Predictions of a model fitted to DFT for possibly hypothetical materials

We ran ML-r2SCAN on MgFe$_{2}$Ge [#216] and found that its degree of spin polarization of the current is 64 %. When Ga2Cu3Re4Pd3 [P-31m] is calculated with ML-r2SCAN, the degree of spin polarization of the current is 6 %. When elemental manganese [#217] is calculated with ML-r2SCAN, the degree of spin polarization of the current is 9 %. We ran ML-r2SCAN on CrNi2Rh9 [P4/mmm] and found that its degree of spin polarization of the current is -5 %. We ran ML-r2SCAN on EuY3CdGa3Ir4 [P4mm] and found that its degree of spin polarization of the current is -16 %. We ran ML-r2SCAN on Rh$_{14}$Ni$_{9}$V$_{8}$Mn$_{7}$Y$_{2}$ [#146] and found that its degree of spin polarization of the current is 8 %. When MoCoZr$_{3}$Sr$_{3}$N [#10] is calculated with ML-r2SCAN, the degree of spin polarization of the current is 1 %. We ran ML-r2SCAN on W2Mn5AlB2 [P4/mbm] and found that its degree of spin polarization of the current is 13 %. We ran ML-r2SCAN on ZnIrPt$_{3}$ [#12] and found that its degree of spin polarization of the current is 10 %. We ran ML-r2SCAN on Sn3Ir8 [C2/m] and found that its degree of spin polarization of the current is 19 %. When Au$_{2}$Co$_{2}$YB [#123] is calculated with ML-r2SCAN, the degree of spin polarization of the current is 30 %. When Rh$_{2}$Fe$_{6}$Zr$_{3}$Hf [#194] is calculated with ML-r2SCAN, the degree of spin polarization of the current is 20 %.